Properties predicted by machine learning for possibly hypothetical materials:

At the ML-DFT (r2SCAN) level, cobalt-zirconium-boron glass (68 at.% Co, 16 at.% Zr and 16 at.% B) (remark: a learned potential made the glass) shows a formation energy of -0.08 eV atom⁻¹.

According to an ML model of the study of a defect (r2SCAN, against HSE06's band edges), a substitutional Li impurity at the Zn site (Li_{Zn}) in Zn2GeSiAs4 in I-4 (remark: further charges may be stable) has a formation energy of the defect with the Fermi level at mid-gap, under growth conditions that favour it of 0.11 eV.

At the ML-hybrid DFT (HSE06) level, BaRhCd in F-43m shows a predicted band gap E_g of 0.00 eV.

At the ML-r2SCAN+rVV10 level, ML ZrSe2 in contact with Ir(111) shows an unrelaxed work of separation W_sep of 1.40 J/m^2.

At the ML-DFT (r2SCAN) level, Ca6P4Pd5Se4 in P2/m shows a Drude plasma energy ħΩ_p of 2.61 eV.

At the ML-r2SCAN+rVV10 level, Fm-3m Rh(110) on P63/mmc CuAlO2(11-20) (remark: this method failed a lab check) shows an interfacial work of separation of 1.88 J/m^2.

At the ML-DFT (r2SCAN) level, a (1 1 0) slab of Ti4BBi2 in I4/m shows an electron work function of 4.46 eV.

At the ML-DFT (r2SCAN) level, TbIrGa3 in Pnma shows a K_0 of 116 GPa.

According to an ML model of a dielectric-dependent hybrid+SOC, a β-AlGaO3/β-Al0.5In0.25Ga1.25O3 heterostructure, coherently strained to (010)-oriented β-Al0.25Ga1.75O3 (remark: this method failed a lab check) has a CBO (β-Al0.5In0.25Ga1.25O3 relative to β-AlGaO3) of -0.90 eV.

At the ML-hybrid DFT (HSE06) level, CaMn(SeO4)2 in I-4m2 shows a clamped-ion dielectric permittivity ε(∞) of 3.02.

According to ML-r2SCAN+rVV10, Th2TeP2I2O3 in I-42m has an isotopically pure average lattice thermal conductivity at 300 K (r2SCAN, BTE) of 3.8 W m⁻¹ K⁻¹.

According to ML-DFT (r2SCAN), a dilute Zr solute in Sn in I41/amd has a dissolution energy from the elemental solute of 0.24 eV.